Estimates, from a fitted model

Columns: ML-estimated forbidden gap [eV]; ML-estimated volume per atom [Å³ per atom]; ML-estimated Debye temperature [K]; ML-estimated highest phonon frequency [cm⁻¹]; ML-estimated nanoindentation hardness [GPa]
Fe4Pb2O9Cl2 is 1.94, 14.5, 292, 780, 3.5
Rb2Na0.03VAg0.97Se4 is 1.40, 31, 147, 350, 1.1
Ni0.32Zn0.68Fe2O4 is 1.94, 10.5, 535, 680, 9
Ga3Mg2PrO8 is 4.58, 11.9, 489, 750, 9
PrSbS2O is 1.39, 21, 250, 490, 2.1
InHg4As3.17Br2.83 is 1.66, 28, 135, 250, 1.2
Cs2AgBi(ICl2)2 is 2.42, 35, 141, 240, 0.78
Pr2O2CN1.8I0.2 is 3.75, 16.3, 298, 1900, 5.0
LiGa0.3In0.7Te2 is 1.77, 31, 181, 350, 1.5
TlSbAs2S6 is 1.89, 25, 179, 410, 0.74
In1.5Bi0.53S2.47 is 1.42, 24, 216, 330, 1.8
Ba2GdAlTe5 is 1.52, 35, 171, 290, 1.8
K3Er2Cl9 is 6.30, 29, 190, 290, 0.60
CuTmBaSe3 is 1.99, 25, 222, 200, 2.3
cubic PbS0.92Sn0.08 (Fm-3m) is 0.47, 26, 187, 100, 0.73
Bi2SeO6 is 3.03, 14.0, 284, 860, 3.2
Sr1.98Ba0.02SiTe2S2 is 2.14, 29, 210, 500, 2.2
Si0.95B0.05 is 0.92, 19.3, 597, 650, 10
Na2Li6Ge6Pb3S19 is 2.39, 22, 252, 470, 2.0
P21/c As0.2P0.8PbSe3 is 1.62, 26, 163, 460, 1.1
Fe2S4O11 is 3.23, 13.9, 334, 1200, 3.3
Eu0.5Gd0.5Cu3Fe4O12 is 0.32, 9.9, 548, 630, 10
tetragonal MgBaSeF (P4/nmm) is 2.93, 23, 272, 320, 2.7
Mg3As2S7 is 2.46, 22, 309, 430, 1.8